Machine-learning estimates, not calculations

Calculations on a tetragonal MoO2(100)/rhombohedral Al2O3(0001) junction with surrogate r²SCAN+rVV10 (remark: this method failed a lab check: work of separation) yield a work of separation of 1 J/m². With surrogate r²SCAN+rVV10, we obtain for a MoP(10-11)/Pd7Se4(010) junction a work of separation of 2.8 J/m². With surrogate r²SCAN+rVV10, we obtain for Fm-3m Au(111) on Pm-3m YbIn(100) a work of separation of 2.7 J/m². With surrogate r²SCAN+rVV10, we obtain for a Co2FeAl(111)/TaSb2(001) junction a work of separation of 4.2 J/m². With surrogate r²SCAN+rVV10, we obtain for a LaNi2(100)/GeAsSe(001) junction (remark: this method failed a lab check: work of separation) a work of separation of 2.1 J/m². With surrogate r²SCAN+rVV10, we obtain for a Mo2N(100)/SiC(110) [F-43m] junction (remark: this method failed a lab check: work of separation) a work of separation of 3 J/m². Calculations on a Cr5B3(112)/FeRh(100) junction with surrogate r²SCAN+rVV10 yield a work of separation of 5.4 J/m². Calculations on AgMg(110) on top of GeO2(101) (rutile structure) with surrogate r²SCAN+rVV10 (remark: this method failed a lab check: a work of adhesion's change between two substrates) yield a work of separation of 2.7 J/m². With surrogate r²SCAN+rVV10, we obtain for C2/c Nb2O5(100) on R-3m RbLuS2(10-14) a work of separation of 0.7 J/m². Calculations on P42/mnm TaO2(100) on I4/mcm Mo2B(101) with surrogate r²SCAN+rVV10 yield a work of separation of 2.5 J/m². Calculations on a ZrRh3(110)/SnO(001) junction with surrogate r²SCAN+rVV10 (remark: this method failed a lab check: work of separation) yield a work of separation of 2.2 J/m². With surrogate r²SCAN+rVV10, we obtain for a Rb2S(111)/hexagonal MoTe2(0001) junction a work of separation of 0.2 J/m². Calculations on a ZrH2(101)/ZnWO4(110) junction with surrogate r²SCAN+rVV10 (remark: this method failed a lab check: work of separation) yield a work of separation of 1.6 J/m². Calculations on a CoGa(110)/NbRu(111) junction with surrogate r²SCAN+rVV10 yield a work of separation of 4.1 J/m². With surrogate r²SCAN+rVV10, we obtain for R-3c Ti2O3(11-20) on I41/amd HfSiO4(110) (remark: this method failed a lab check: work of separation) a work of separation of 1.8 J/m². Calculations on a NaRhO2(10-14)/KInTe2(211) junction with surrogate r²SCAN+rVV10 yield a work of separation of 0.9 J/m². Calculations on a Ca(110)/YGe(111) junction with surrogate r²SCAN+rVV10 yield a work of separation of 1.5 J/m². Calculations on I4/mcm Cr5B3(112) on R-3 Pd20Te7(01-12) with surrogate r²SCAN+rVV10 yield a work of separation of 3.3 J/m². With surrogate r²SCAN+rVV10, we obtain for a TiAlN2(001) [rock salt (100)]/Cs2TeBr6(100) junction (remark: this method failed a lab check: work of separation) a work of separation of 0.4 J/m². With surrogate r²SCAN+rVV10, we obtain for CuPd(110) on top of ScB2(10−11) (aluminium diboride structure) (remark: this method has passed no lab check, and failed one on pairs that react) a work of separation of 3.4 J/m². With surrogate r²SCAN+rVV10, we obtain for a LaSF(001)/perovskite CaSnO3(010) junction a work of separation of 1.3 J/m². Calculations on Fm-3m TaN(100) on Cmcm ZrSi(111) with surrogate r²SCAN+rVV10 yield a work of separation of 2.6 J/m². With surrogate r²SCAN+rVV10, we obtain for Im-3m Nb(110) on Pm-3m MgPd(110) a work of separation of 2.9 J/m². Calculations on a Cs(111)/LiGa(111) junction with surrogate r²SCAN+rVV10 yield a work of separation of 0.4 J/m².